Estimates for ideal, clean interfaces

Formula; Functional; Remark; Work of separation [J/m²]
Ba2ZrO4 (001) deposited on Ba2PCl (10-14); ML-r2SCAN+rVV10; -; 0.53
W (110)/KBr (110) (rock salt structure) stack; ML-r2SCAN+rVV10; this method failed a lab check: a work of adhesion's change between two substrates; 0.58